README: all listed values are machine-learned estimates of what the stated method would give and should not be cited as calculations or measurements. Some random noise has been added.

Estimated HSE06 total binding energy (fully separated minus clustered, neutral charge states throughout) for a vacancy decorated with one N and one Ge on adjacent substitutional sites in diamond cubic Si: 2.68 eV.
The value we adopt for the estimated r2SCAN minimum segregation energy (interface minus semiconductor interior, at the most favourable site) of carbon substituting for Ge at the Ge(001) face beneath a layer of HfGa<sub>2</sub> (remark: an idealized interface) is about -1.0 eV.
Estimated r2SCAN | the ZrPt<sub>3</sub>/Si(111) heterointerface hosting the platinum interstitial (remark: an idealized interface) | segregation energy per dopant atom | -2.8 eV
The estimated r2SCAN result for the interfacial work of separation of the V(110)/Y<sub>2</sub>O<sub>3</sub>(110) interface with an amount of nitrogen equivalent to 0.42 ML (remark: not checked against measurements) is 1.3 J/m2.
What does estimated r2SCAN give for the interfacial segregation energy (energy at the preferred interface site, taking the semiconductor interior as zero) of Ta (bcc) on Ge(111) with the boron-on-Ge substitution at the interface (remark: an idealized interface)? -0.94 eV.
Method: estimated HSE06; property: association energy for neutral defects (isolated defects minus complex); structure: Li_i–Br_C in 3C-CSi; value: 0.1 eV.
Property: segregation energy per atom (most stable interface position minus a position inside the semiconductor); system: one scandium atom in an interstitial position at the interface of IrGe on Si(111) (remark: an idealized interface); estimated r2SCAN value: -3.6 eV.
As for Be(0001) on MoB<sub>2</sub>(10-14) with oxygen at an areal density of 8.6 nm^-2 trapped beneath the film (remark: not checked against measurements), the relaxed film-substrate work of separation with estimated r2SCAN comes out at 0.4 J/m2.
The impurity-modified work of separation obtained with estimated r2SCAN for Rh(001) on β-silicon nitride-type Si<sub>3</sub>N<sub>4</sub>(0001) with 12.0 atoms of hydrogen per square nanometre where the two meet (remark: not checked against measurements) is 1.14 J/m2.
The estimated r2SCAN segregation energy (best interface site versus semiconductor bulk, negative values favour pile-up) for the Lu/SiGe(110) heterointerface hosting nitrogen occupying one Si site (remark: an idealized interface) is about -3.7 eV.
With estimated HSE06, the incremental binding energy (separate cluster and interstitial minus the combined complex, all neutral) for an interstitial manganese atom attached to a vacancy decorated with three Zn on adjacent substitutional sites in diamond-cubic Ge (Fd-3m) is 2.1 eV.
Here the E_bind (isolated defects minus complex) for neutral pair from neutral constituents for a Ge-for-Ga substitution neighboring Ni at an interstitial site (Ge_Ga–Ni_i) in beta-Ga2O3 is given by estimated HSE06 as 0.5 eV.
For the segregation energy (dopant energy at the best interface site minus that inside the semiconductor) of the F_i defect at the interface between WP<sub>2</sub> and Si(111) (remark: an idealized interface), estimated r2SCAN yields -1.5 eV.
Next is an interface between Zn (hcp) and Si(111) containing one cobalt atom in an interstitial position (remark: an idealized interface), where estimated r2SCAN puts the energy of segregation (dopant at the optimal interface site minus dopant in the semiconductor) at -1.5 eV.
Modelling Mo on Ge's site next to Pt on Ge's site in diamond-cubic Ge (Fd-3m) with estimated HSE06, one finds that the complex binding energy (neutral pair from neutral constituents, positive means attraction) is 0.38 eV.
According to estimated HSE06, the Eb (positive if bound) for neutral pair from neutral constituents for the Ni_Zn-Ca_Zn complex in ZnTe equals about 0.72 eV.
Density functional theory with estimated r2SCAN puts the relaxed work of separation (impurity left on the energetically preferred surface) for an interface holding 11.8 atoms/nm² of chlorine between Al<sub>3</sub>Sc(111) and B-terminated HfB<sub>2</sub>(0001) (remark: not checked against measurements) at 0.3 J/m2.
